Surrogate-model predictions for materials that may not exist (not calculations):

With ML-r2SCAN with HSE06 band edges, we obtain for GaSb(100) with a V₂B₃ overlayer (remark: this method failed a lab check) an electron barrier of 0.4 eV.

Calculations on GaN(0001) with a TaRu overlayer with ML-r2SCAN with HSE06 band edges (remark: this method failed a lab check) yield an electron barrier of 0.8 eV.

With ML-r2SCAN with HSE06 band edges, we obtain for AuZn on ZnO(0001) (remark: this method failed a lab check) an electron barrier of -0.1 eV.

With ML-r2SCAN with HSE06 band edges, we obtain for O-terminated diamond(110) with a ZrNi overlayer (remark: this method failed a lab check) an electron barrier of 3.4 eV.

Calculations on β-Ga₂O₃(-201) with a EuSi₂ overlayer with ML-r2SCAN with HSE06 band edges (remark: this method failed a lab check) yield an electron barrier of -0.3 eV.

Calculations on CdSe(0001) with an YGe overlayer with ML-r2SCAN with HSE06 band edges (remark: this method failed a lab check) yield an electron barrier of -0.5 eV.

Calculations on H-terminated diamond(111) with a Lu₃Si₅ overlayer with ML-r2SCAN with HSE06 band edges (remark: this method failed a lab check) yield an electron barrier of 4.6 eV.

Calculations on AlGaSb₂(001) with a NbB overlayer with ML-r2SCAN with HSE06 band edges (remark: this method failed a lab check) yield an electron barrier of 0.6 eV.